At the ML-HSE06 + spin-orbit coupling level, the interface of Ga$_{0.125}$In$_{0.875}$As with AlSb$_{0.875}$P$_{0.125}$ on GaSb(110) (remark: this method failed a lab check) shows a hole barrier from the first layer into the second of -0.11 eV.

At the ML-HSE06 + spin-orbit coupling level, the interface of Ga$_{0.375}$In$_{0.625}$P with In$_{0.875}$Al$_{0.0625}$Ga$_{0.0625}$As on InP(001) (remark: this method failed a lab check) shows a hole barrier from the first layer into the second of -0.37 eV.

According to ML-HSE06 + spin-orbit coupling, the interface of Ga$_{0.8125}$In$_{0.1875}$As with InP on In$_{0.25}$Ga$_{0.75}$As(001) (remark: this method failed a lab check) has a hole barrier from the first layer into the second of 0.38 eV.

At the ML-HSE06 + spin-orbit coupling level, the interface of Ga$_{0.8125}$In$_{0.1875}$P with Ga$_{0.5}$Al$_{0.5}$P on GaP(110) (remark: this method failed a lab check) shows a hole barrier from the first layer into the second of 0.42 eV.

According to ML-HSE06 + spin-orbit coupling, In0.0625Ga0.9375Sb/In0.25Al0.75As0.5Sb0.5 on In0.5Al0.5As(001) (remark: this method failed a lab check) has a hole barrier from the first layer into the second of 0.76 eV.

At the ML-HSE06 + spin-orbit coupling level, In0.8125Al0.1875P/AlAs0.875P0.125 on GaAs(001) (remark: this method failed a lab check) shows a hole barrier from the first layer into the second of 0.13 eV.

At the ML-HSE06 + spin-orbit coupling level, the interface of GaSb with Cd$_{0.3125}$Hg$_{0.6875}$S on GaSb(001) (remark: this method failed a lab check) shows a hole barrier from the first layer into the second of 1.09 eV.

According to ML-HSE06 + spin-orbit coupling, the interface of Al$_{0.3125}$Ga$_{0.6875}$As$_{0.5625}$P$_{0.4375}$ with AlP$_{0.375}$As$_{0.625}$ on GaP(001) (remark: this method failed a lab check) has a hole barrier from the first layer into the second of 0.36 eV.

At the ML-HSE06 + spin-orbit coupling level, the interface of In$_{0.25}$Al$_{0.625}$Ga$_{0.125}$As$_{0.625}$P$_{0.375}$ with Al$_{0.0625}$Ga$_{0.9375}$As$_{0.5}$P$_{0.5}$ on AlAs$_{0.625}$P$_{0.375}$(110) (remark: this method failed a lab check) shows a hole barrier from the first layer into the second of -0.14 eV.

At the ML-HSE06 + spin-orbit coupling level, the interface of ZnS with Mg$_{0.4375}$Zn$_{0.5625}$S on AlP$_{0.75}$Sb$_{0.25}$(001) (remark: this method failed a lab check) shows a hole barrier from the first layer into the second of 0.47 eV.

At the ML-HSE06 + spin-orbit coupling level, the interface of In$_{0.375}$Ga$_{0.625}$As$_{0.8125}$Sb$_{0.1875}$ with InP$_{0.3125}$As$_{0.6875}$ on GaSb(001) (remark: this method failed a lab check) shows a hole barrier from the first layer into the second of 0.38 eV.

According to ML-HSE06 + spin-orbit coupling, In0.75Ga0.25As0.8125Sb0.1875/Hg0.25Cd0.625Mg0.125Se0.625Te0.375 on InAs0.4375P0.5625(001) (remark: this method failed a lab check) has a hole barrier from the first layer into the second of 0.40 eV.

At the ML-HSE06 + spin-orbit coupling level, Zn0.4375Cd0.5625Se/Al0.25Ga0.75As0.0625Sb0.9375 on GaAs(001) (remark: this method failed a lab check) shows a hole barrier from the first layer into the second of -1.69 eV.

At the ML-HSE06 + spin-orbit coupling level, In0.25Ga0.75As/GaAs0.9375Sb0.0625 on AlAs(001) (remark: this method failed a lab check) shows a hole barrier from the first layer into the second of -0.01 eV.

At the ML-HSE06 + spin-orbit coupling level, the interface of Al$_{0.5625}$Ga$_{0.4375}$As$_{0.8125}$P$_{0.1875}$ with In$_{0.625}$Al$_{0.0625}$Ga$_{0.3125}$As$_{0.625}$P$_{0.375}$ on GaAs(001) (remark: this method failed a lab check) shows a hole barrier from the first layer into the second of -0.35 eV.

At the ML-HSE06 + spin-orbit coupling level, the interface of Hg$_{0.5}$Zn$_{0.3125}$Mg$_{0.1875}$Te with CdTe on Zn$_{0.125}$Cd$_{0.875}$Te(001) (remark: this method failed a lab check) shows a hole barrier from the first layer into the second of 0.16 eV.

According to ML-HSE06 + spin-orbit coupling, Si0.8125Ge0.1875/Si0.03125Ge0.96875 on Ge(001) (remark: this method failed a lab check) has a hole barrier from the first layer into the second of -0.41 eV.

At the ML-HSE06 + spin-orbit coupling level, the interface of Al$_{0.3125}$Ga$_{0.6875}$As$_{0.5}$P$_{0.5}$ with Ga$_{0.5625}$Al$_{0.4375}$As on GaAs(001) (remark: this method failed a lab check) shows a hole barrier from the first layer into the second of -0.08 eV.

According to ML-HSE06 + spin-orbit coupling, the interface of Cd$_{0.6875}$Zn$_{0.3125}$Se with Al$_{0.1875}$Ga$_{0.8125}$As$_{0.8125}$Sb$_{0.1875}$ on InP(110) (remark: this method failed a lab check) has a hole barrier from the first layer into the second of -1.01 eV.

At the ML-HSE06 + spin-orbit coupling level, the interface of Al$_{0.125}$Ga$_{0.875}$As$_{0.75}$P$_{0.25}$ with GaAs on In$_{0.375}$Al$_{0.625}$As(001) (remark: this method failed a lab check) shows a hole barrier from the first layer into the second of -0.11 eV.

According to ML-HSE06 + spin-orbit coupling, the interface of Al$_{0.75}$In$_{0.25}$Sb with InP$_{0.625}$As$_{0.375}$ on InP(001) (remark: this method failed a lab check) has a hole barrier from the first layer into the second of 0.85 eV.

At the ML-HSE06 + spin-orbit coupling level, Si0.25Ge0.75/Si0.40625Ge0.59375 on Si0.5Ge0.5(001) (remark: this method failed a lab check) shows a hole barrier from the first layer into the second of 0.17 eV.

According to ML-HSE06 + spin-orbit coupling, the interface of In$_{0.25}$Al$_{0.1875}$Ga$_{0.5625}$N with In$_{0.125}$Al$_{0.25}$Ga$_{0.625}$N on GaN(10$\bar{1}$0) (remark: this method failed a lab check) has a hole barrier from the first layer into the second of 0.12 eV.

According to ML-HSE06 + spin-orbit coupling, the interface of Ga$_{0.25}$In$_{0.75}$P with GaP$_{0.0625}$As$_{0.9375}$ on GaAs(001) (remark: this method failed a lab check) has a hole barrier from the first layer into the second of -0.35 eV.